Estimated by a model fitted to DFT

Formula & Space group & System & Functional & Binding energy (positive if they attract) (between neutral defects) [eV] \\
\hline
diamond-cubic Ge & Fd-3m & As on Ge's site next to Zn on Ge's site & estimated HSE06 & 1.62 \\